Properties predicted by machine learning for known or invented materials.

crystal  symmetry  case  method  remark  result
Na3LaAc2Te6  C2/m  -  ML-r²SCAN+rVV10  -  mean atomic volume 35.6 Å3/atom
Cu3InGa7AlAs6S6  Pmm2  -  ML-r2SCAN meta-GGA  -  elastic tensor component C66 25.3 GPa
BaCuScTe2Se  Cmcm  La substitutional on Ba  ML-r²SCAN+rVV10 with HSE06 band edges  further charges may be stable  charge-state transition level (+1/0) under the CBM 0.04 eV
K3SrRhTa3S12  Amm2  -  ML-r²SCAN+U  -  density of states at the Fermi energy 0.168 per eV per atom